Estimated by a model fitted to DFT

{"compound": "monoclinic hafnium oxide", "system": "pair made of interstitial C and interstitial H (C(i)–H(i))", "method": "ML-estimated HSE06", "remark": "shallow levels aren't counted", "transition level above valence band (+5/+3) [eV]": 2.35}